Mg4UON4 (space group C2/m) / ML-DFT-r2SCAN / static k value: 20.8
Co₃K₂F₈ (space group C2/m) / ML-r²SCAN+U / hole mass: 20.1 m₀
a-Ga₃Ge₁₀Se₈₇ / ML-r²SCAN+D3 (remark: a learned potential made the glass) / estimated energy gap excluding band tails: 1.62 eV
cobalt disilicide (111)/magnesium stannide (111) / ML-r²SCAN+rVV10 with HSE06 band edges (remark: this method failed a lab check) / φ_Bn: 0.04 eV
GaScF₆ (space group Amm2), neutral Ga vacancy, Ga-rich / ML-DFT-r2SCAN / formation enthalpy: 14.09 eV
AuNi₅Fe₂ (space group Pbam) / ML-DFT-r2SCAN / plasma energy: 5.53 eV
a-Hf₀.₆₉B₀.₃₁O₁.₈₄₅ / ML-DFT-r2SCAN (remark: a learned potential made the glass) / static k value: 14.3
Sr5MgBi3Pd5 (space group P-4m2), Pd migration by the interstitial mechanism, path: the easiest / ML-r²SCAN on a learned potential's paths / migration energy: 0.44 eV
LuTiRh2 (space group P4/mmm), (102) surface / ML-RPBE / CO adsorption energy (RPBE): -1.58 eV
IrAl₃Sc₂Ba₆O₁₅ (space group P6̄m2) / ML-r²SCAN0 / formation energy from the elements: -3.13 eV per atom
C4H10Cl2S10Zn (space group C2/c) / ML-r²SCAN+rVV10 / electron effective mass: 4.4 m₀
In0.625Al0.125Ga0.25P/InP on In0.6875Al0.3125P(110) / ML-HSE06 + SOC (remark: this method failed a lab check) / valence-band edge of In₀.₆₂₅Al₀.₁₂₅Ga₀.₂₅P above that of InP: -0.19 eV
Lu₂O₃ (space group Ia3̄), Cl on the O site / ML-DFT-HSE06 (remark: further charges may be stable) / donor level (1+/0) above E_v: 4.88 eV
SnBe₁₃Te₁₄ (space group P3m1) / ML-r²SCAN+rVV10 / formation energy from the elements: -0.41 eV per atom
WSeS (space group P6̄m2), F on the Se site / ML-DFT-HSE06 (remark: further charges may be stable) / donor level (1+/0) above E_v: 0.94 eV
Al₃ZnZr₂ (space group P6₃/mmc), neutral Zr vacancy, Zr-rich / ML-DFT-r2SCAN / formation enthalpy: 3.16 eV
Ca2AlCrO5 (space group Ima2) / ML-r²SCAN+U and HSE06 / ion-clamped dielectric constant: 3.55
gallium fluoride (101̄4) covered by cubic strontium zirconate (110) / ML-r²SCAN+rVV10 (remark: this method failed a lab check) / work of separation: 2.24 J/m²
La3O4Cl (space group P4/mmm), at 300 K / ML-DFT-r2SCAN / isotopically pure lattice thermal conductivity: 4.1 W/(m·K)
CdInPS (space group R3m), Cl on S's site / ML-DFT-HSE06 (remark: further charges may be stable) / acceptor level (0/1-) above E_v: 1.84 eV
MnTi₆P (space group Pm3̄) / ML-DFT-r2SCAN / estimated VBM–CBM gap: 0.00 eV
Pbcn W2C(101) on C2/m Ga4GeO8(001) / ML-r²SCAN+rVV10 with HSE06 band edges (remark: this method failed a lab check) / φ_Bn: 0.68 eV
Ba4NiMn2FeO8 (space group I4/mmm) / ML-r²SCAN+U / formation energy from the elements: -2.33 eV per atom
F-terminated diamond(110) contacted by ScGa / ML-DFT-r2SCAN / interfacial energy σ: -4.60 J/m²
a-SiYAlOxNy (Si:Y:Al = 45:28:27, O:N = 80:20) / ML-DFT-r2SCAN (remark: a learned potential made the glass) / estimated bandgap with tail states: 3.70 eV
CdNa₂SiS₄ (space group I4̄), S-on-Si antisite, in the growth regime where the defect forms most readily / ML-r²SCAN+rVV10 with HSE06 band edges (remark: further charges may be stable) / defect formation energy E^f for a mid-gap Fermi level: 2.16 eV
Ni28AgGe21Se9 (space group Pmm2) / ML-DFT-r2SCAN / formation energy from the elements: -0.26 eV per atom
Ga₂AsP(100) [zincblende (110)] covered by magnesium carbonate (101̄4) / ML-r²SCAN+rVV10 (remark: this method failed a lab check) / work of separation: 0.41 J/m²
a-ScO₁.₂₉P₀.₁₄ on a silicon substrate / ML-r²SCAN with hybrid band edges (remark: a learned potential made the glass; this method failed a lab check) / electron injection barrier: 1.67 eV
In0.3125Ga0.6875P/AlAs0.375P0.5625Sb0.0625 on GaAs(001) / ML-HSE06 + SOC (remark: this method failed a lab check) / conduction-band edge of AlAs₀.₃₇₅P₀.₅₆₂₅Sb₀.₀₆₂₅ above that of In₀.₃₁₂₅Ga₀.₆₈₇₅P: -0.37 eV
Ga₃Si/a-Al₂O₃ interface / ML-DFT-r2SCAN (remark: a learned potential made the glass) / work of separation with slabs frozen at the interface geometry: 0.93 J/m²
MnS₂O₈ (space group C2/m) / ML-r²SCAN+U+rVV10 / electron effective mass: 8.0 m₀